| Compound | Theory | Valence offset (film less substrate) [eV] |
|---|---|---|
| Ga4GeO8(20-1) [C2/m]/SiS2(010) [Ibam], fit 2 | ML-r2SCAN+rVV10 with HSE06 band edges | -2.96 |
| BaTe(100) [Fm-3m]/Ca2ZnN2(001) [I4/mmm], fit 2 | ML-r2SCAN+rVV10 with HSE06 band edges | -0.95 |